Learned estimates of DFT results for known or invented materials (not simulated directly).

When S8 Sr2 Te3 (space group C2/c, no. 15) is calculated with ML-hybrid DFT (HSE06), the predicted VBM–CBM gap is 2.24 eV.
When Si0.66Al0.28Y0.06O1.83 glass is calculated with ML-DFT (r2SCAN) (remark: a learned potential made the glass), the formation energy is -3.01 eV atom⁻¹.
We ran ML-r2SCAN with HSE06 band edges on the Ca_Y defect in F41 Sr10 Th3 Y3 (space group P3m1, no. 156) (remark: further charges may be stable) and found that its (−/0) charge transition level above the VBM is 2.24 eV.
When Cs2La3DyCl14 (space group P21/c) is calculated with ML-hybrid DFT (HSE06) (remark: 4f levels left out), the predicted VBM–CBM gap is 5.81 eV.
When Ca1 Cu4 P3 (space group P4/mmm, no. 123) is calculated with ML-DFT (r2SCAN), the Drude plasma energy ħΩ_p is 4.27 eV.
We ran ML-RPBE on the (100) surface of YHf3C4 (space group Pm-3m) and found that its RPBE adsorption energy of S is -1.82 eV.
We ran ML-DFT (r2SCAN) on Al3 In3 P10 Tl2 Y2 (space group P-1, no. 2) and found that its r2SCAN high-frequency relative permittivity is 10.7.
When Ga2 N3 Si1 (space group Pmn21, no. 31) is calculated with ML-DFT (r2SCAN), the formation energy is -0.75 eV atom⁻¹.